These calculated values have been blurred a little, so none is exact

[approximate hybrid DFT (HSE06)] wurtzite beryllium oxide (space group P63mc), vacancy-mediated N diffusion on the O sublattice, q = -1 (remark: At the highest saddle the closed shell isn't the lowest electronic state): migration barrier (within the (0 0 1) plane) = 5.52 eV
[approximate DFT (r2SCAN)] α-quartz germanium dioxide (space group P3121), Cu_i diffusion, q = +2, unpaired electrons: 1: migration barrier (along [0 0 1]) = 0.02 eV
[approximate hybrid DFT (HSE06)] anatase titanium dioxide (space group I41/amd), Cr_i diffusion, q = +3, unpaired electrons: 3: migration barrier (in all three dimensions) = 0.85 eV
[approximate DFT (r2SCAN)] Ag (silver), vacancy-mediated In diffusion on the Ag sublattice: migration barrier (in all three dimensions) = 0.93 eV
[approximate DFT (r2SCAN)] YF3 (space group Pnma), Ar migration by the interstitial mechanism, orthorhombic, charge 0 (remark: In r2SCAN another form that isn't compact lies up to 0.2 eV below the one that the barrier counts from): migration barrier (along [0 1 0]) = 0.26 eV
[approximate DFT (r2SCAN)] rhombohedral lanthanum aluminate (space group R-3c), Zr_i diffusion, q = +4 (remark: In r2SCAN a form with the displaced host atom further from the guest, or the host further rearranged, lies up to 0.5 eV below the lowest compact form): migration barrier (in all three dimensions) = 2.97 eV
[approximate DFT (r2SCAN)] ZnO (zinc oxide), vacancy-mediated Li diffusion on the Zn sublattice, q = -3 (remark: The guest and the vacancy have formal charges of one sign, so they may repel, and be kept together only by the definition): migration barrier (within the (0 0 1) plane) = 1.16 eV
[approximate hybrid DFT (HSE06)] diamond-cubic carbon (space group Fd-3m), B_i diffusion, q = +1: migration barrier (in all three dimensions) = 0.39 eV
[approximate DFT (r2SCAN)] Co (space group P63/mmc), Ta migration by the vacancy mechanism, hcp, on Co's site, paired with a vacancy of Co: migration barrier (in all three dimensions) = 1.07 eV
[approximate DFT (r2SCAN)] SiO2 (space group P3221), Cr migration by the interstitial mechanism, α-quartz, charge +2, unpaired electrons: 4: migration barrier (along [0 0 1]) = 0.66 eV
[approximate DFT (r2SCAN)] θ-alumina (space group C2/m), Sb_i diffusion, q = +5: migration barrier (along [0 1 0]) = 3.08 eV
[approximate DFT (r2SCAN)] bulk 2H-molybdenum disulfide (space group P63/mmc), Br_i diffusion, q = +1 (remark: The test that the top is a first-order saddle didn't settle): migration barrier (within the (0 0 1) plane) = 0.37 eV
[approximate DFT (r2SCAN)] BN (space group P63/mmc), Fe migration by the interstitial mechanism, hexagonal, charge 0, unpaired electrons: 2: migration barrier (within the (0 0 1) plane) = 0.93 eV
[approximate DFT (r2SCAN)] MgO (magnesium oxide), Ag_i diffusion, q = +1: migration barrier (in all three dimensions) = 0.24 eV
[approximate DFT (r2SCAN)] polar orthorhombic hafnium oxide (space group Pca21), vacancy-mediated F diffusion on the O sublattice, q = +3 (remark: The guest and the vacancy have formal charges of one sign, so they may repel, and be kept together only by the definition): migration barrier (along [0 0 1]) = 0.7 eV
[approximate DFT (r2SCAN)] Ge (germanium), Br_i diffusion, q = +1: migration barrier (in all three dimensions) = 1.79 eV
[approximate hybrid DFT (HSE06)] bixbyite scandium oxide (space group Ia-3), Ge_i diffusion, q = 0: migration barrier (in all three dimensions) = 1.58 eV
[approximate hybrid DFT (HSE06)] GaN (gallium nitride), As_i diffusion, q = +3: migration barrier (within the (0 0 1) plane) = 0.55 eV
[approximate DFT (r2SCAN)] Pt (platinum), vacancy-mediated Si diffusion on the Pt sublattice (remark: The final single points moved r2SCAN's barrier by -0.10 eV, so it depends on the k-points, or on which electronic state a run finds): migration barrier (in all three dimensions) = 0.29 eV
[approximate hybrid DFT (HSE06)] bixbyite indium oxide (space group Ia-3), Cu_i diffusion, q = +2, unpaired electrons: 1: migration barrier (in all three dimensions) = 0.29 eV
[approximate DFT (r2SCAN)] CdTe (cadmium telluride), Ge_i diffusion, q = +2: migration barrier (in all three dimensions) = 1.05 eV
[approximate hybrid DFT (HSE06)] LiTaO3 (space group R3c), He migration by the interstitial mechanism, rhombohedral, charge 0: migration barrier (in all three dimensions) = 0.84 eV
[approximate DFT (r2SCAN)] rutile tin dioxide (space group P42/mnm), Sb_i diffusion, q = +3: migration barrier (along [1 -1 0]) = 1.35 eV
[approximate DFT (r2SCAN)] SrTiO3 (space group I4/mcm), Cl migration by the interstitial mechanism, tetragonal, charge -1: migration barrier (in all three dimensions) = 1.52 eV
[approximate DFT (r2SCAN)] zinc-blende boron arsenide (space group F-43m), Ti_i diffusion, q = 0, unpaired electrons: 2: migration barrier (in all three dimensions) = 2.66 eV
[approximate DFT (r2SCAN)] Y3Al5O12 (space group Ia-3d), Cl migration by the interstitial mechanism, garnet, charge +1: migration barrier (in all three dimensions) = 0.96 eV
[approximate hybrid DFT (HSE06)] SnO (space group P4/nmm), N migration by the vacancy mechanism, tetragonal, on O's site, paired with a vacancy of O, charge -1 (remark: In r2SCAN, at the highest saddle, a mostly filled level lies 0.15 eV above the host's conduction edge, so with that method's gap the defect may not hold this charge there): migration barrier (within the (0 0 1) plane) = 1.47 eV
[approximate DFT (r2SCAN)] CoSi2 (space group Fm-3m), In migration by the vacancy mechanism, fluorite-type, on Co's site, paired with a vacancy of Co: migration barrier (in all three dimensions) = 3.21 eV
[approximate DFT (r2SCAN)] bulk 2H-tungsten disulfide (space group P63/mmc), Zn_i diffusion, q = +2: migration barrier (within the (0 0 1) plane) = 0.12 eV
[approximate DFT (r2SCAN)] ordered zinc-blende Si0.5Ge0.5 (space group F-43m), In_i diffusion, q = +1 (remark: In r2SCAN the search met a form with two or more host atoms on other elements' sites, 1.3 eV under the path's top): migration barrier (in all three dimensions) = 1.86 eV